Estimated by a model fitted to DFT

{"compound": "anatase (TiO2)", "system": "interstitial F beside a B_Ti substitution", "method": "ML-estimated HSE06", "complex binding energy, B_Ti(0) + F_i(+1) → B_Ti–F_i(+1) [eV]": 1.16}
{"compound": "α-Al2O3", "system": "Y-on-Al substitution adjacent to one Re atom in place of a host Al atom", "method": "ML-HSE06", "neutral complex dissociation energy [eV]": 0.28}
{"compound": "rutile GeO2", "system": "nearest-neighbor pair of substitutional tantalum on the germanium sublattice and silver in place of one germanium atom", "method": "estimated HSE06", "binding energy with pair and constituents neutral [eV]": 3.63}
{"compound": "wurtzite ZnO", "system": "complex of substitutional Al on the Zn sublattice and a Br_O substitution", "method": "ML-predicted HSE06", "binding energy (positive if they attract) (between neutral defects) [eV]": -0.83}
{"compound": "tungstenite (WS2)", "space_group": "P63/mmc", "system": "Sc on W's site next to Se on S's site", "method": "ML-estimated HSE06", "remark": "shallow levels aren't counted", "ε(-1/-2) − E_V [eV]": 0.67}
{"compound": "α-quartz SiO2", "space_group": "P3221", "system": "Sr_Si-H_i pair", "method": "ML-estimated HSE06", "remark": "shallow levels aren't counted", "ε(+1/0) above the valence band maximum [eV]": 1.59}
{"compound": "CuAu-I ordered InGaAs2", "space_group": "P-4m2", "system": "P at a site normally held by Ga directly beside a single Lu atom replacing Ga, an ordered alloy", "method": "surrogate HSE06", "remark": "shallow levels aren't counted", "position of the +2/+1 level above the VBM [eV]": 0.47}
{"compound": "HfZrO4", "space_group": "Pc", "system": "Fe on Hf's site next to W on Hf's site, an ordered alloy", "method": "surrogate HSE06", "binding energy of the complex formed via Fe_Hf(-1) + W_Hf(+2) → Fe_Hf–W_Hf(+1) [eV]": 0.45}
{"compound": "ZnSe", "system": "Ta_Zn-V_Zn pair [+1], zinc-blende", "method": "ML-r2SCAN", "hopping barrier for long-range diffusion [eV]": 1.7}
{"compound": "diamond", "system": "interstitial Be directly beside H at an interstitial site", "method": "ML-HSE06", "binding energy (positive if they attract) (Be_i(0) + H_i(-1) → Be_i–H_i(-1)) [eV]": 1.26}
{"compound": "tetragonal SrTiO3", "system": "nearest-neighbour configuration of a single Si atom replacing Sr and the Nb-on-Sr substitution", "method": "ML-estimated HSE06", "remark": "shallow levels aren't counted", "energy of the +3/+1 transition above the valence band top [eV]": 3}
{"compound": "zinc-blende SiGe", "space_group": "F-43m", "system": "Cu_i interstitial next to interstitial oxygen, an ordered alloy", "method": "ML-predicted HSE06", "pair binding energy for a Fermi level at the conduction band's bottom [eV]": 0.34}
{"compound": "BN", "space_group": "F-43m", "system": "substitutional P on the B site directly beside Mn at an interstitial site", "method": "ML-predicted HSE06", "charge-conserving binding energy for P_B(+2) + Mn_i(0) → P_B–Mn_i(+2) [eV]": 0.71}
{"compound": "zinc-blende InP", "system": "mobile interstitial Ar [+2]", "method": "estimated HSE06", "energy barrier for diffusion (excluding formation) [eV]": 1.48}
{"compound": "bixbyite In2O3", "space_group": "Ia-3", "system": "one Li atom in an interstitial position paired with substitutional Ge on the In site at nearest-neighbour distance", "method": "ML-HSE06", "binding energy (positive if they attract) (Ge_In(+1) + Li_i(+1) → Ge_In–Li_i(+2)) [eV]": -0.17}
{"compound": "Y2O3", "space_group": "Ia-3", "system": "interstitially diffusing Na, q = +1, bixbyite", "method": "surrogate r2SCAN", "energy barrier for diffusion (excluding formation) [eV]": 1.42}